Crystal, Symmetry, Method, Average volume per atom [Å³/atom]
Ba3Ni2Cr(P2O7)3, "P-1, no. 2", ML-r2SCAN+U, 13.1
V3Te2, "I4/mmm, no. 139", ML-optB86b-vdW, 19.8